Approximate values from a learned model (not simulated directly)

When a-Mg0.6Zr0.4O1.4/InAs is calculated with ML-r²SCAN with hybrid band edges (remark: a learned potential made the glass; this method failed a lab check), the electron barrier is 3.3 eV. We ran ML-r²SCAN with hybrid band edges on a-LaO0.91N0.39/InGaP2 (remark: a learned potential made the glass; this method failed a lab check) and found that its electron barrier is 0.8 eV. When a-Hf0.8Al0.2O1.9/3C-SiC is calculated with ML-r²SCAN with hybrid band edges (remark: a learned potential made the glass; this method failed a lab check), the electron barrier is 2.5 eV. We ran ML-r²SCAN with hybrid band edges on a-Ba0.7Ti0.3O0.95N0.24/GaN (remark: a learned potential made the glass; this method failed a lab check) and found that its electron barrier is 1.0 eV. When a-B0.7Al0.3O1.5/SiGe3 is calculated with ML-r²SCAN with hybrid band edges (remark: a learned potential made the glass; this method failed a lab check), the electron barrier is 4.0 eV. We ran ML-r²SCAN with hybrid band edges on amorphous Mg0.8Hf0.2O1.2 on In2AsP (remark: a learned potential made the glass; this method failed a lab check) and found that its electron barrier is 2.7 eV. We ran ML-r²SCAN with hybrid band edges on a-Pr0.7Sc0.3O1.5/GaN (remark: a learned potential made the glass; this method failed a lab check; 4f levels left out) and found that its electron barrier is 1.6 eV. We ran ML-r²SCAN with hybrid band edges on a-Sm0.7Ba0.3O1.35/GaN (remark: a learned potential made the glass; this method failed a lab check; 4f levels left out) and found that its electron barrier is 1.2 eV. When a-Ca2Lu2O5/4H-SiC is calculated with ML-r²SCAN with hybrid band edges (remark: a learned potential made the glass; this method failed a lab check), the electron barrier is -0.4 eV. When a-B0.7Ta0.3O1.8/4H-SiC is calculated with ML-r²SCAN with hybrid band edges (remark: a learned potential made the glass; this method failed a lab check), the electron barrier is 1.2 eV. When amorphous Y0.6Mg0.4O0.79N0.34 on InP is calculated with ML-r²SCAN with hybrid band edges (remark: a learned potential made the glass; this method failed a lab check), the electron barrier is 1.6 eV. When a-B0.9Zn0.1O1.45/Si is calculated with ML-r²SCAN with hybrid band edges (remark: a learned potential made the glass; this method failed a lab check), the electron barrier is 3.1 eV. When a-Hf0.6Zr0.4O2/SiGe3 is calculated with ML-r²SCAN with hybrid band edges (remark: a learned potential made the glass; this method failed a lab check), the electron barrier is 2.1 eV. We ran ML-r²SCAN with hybrid band edges on a-ZrSiO4/1L-MoS2 (remark: a learned potential made the glass; this method failed a lab check) and found that its electron barrier is 2.2 eV. We ran ML-r²SCAN with hybrid band edges on a-Ti0.9Hf0.1O2/GaSb (remark: a learned potential made the glass; this method failed a lab check) and found that its electron barrier is 0.8 eV. When a-La0.8Ta0.2O1.7/3C-SiC is calculated with ML-r²SCAN with hybrid band edges (remark: a learned potential made the glass; this method failed a lab check), the electron barrier is 2.9 eV.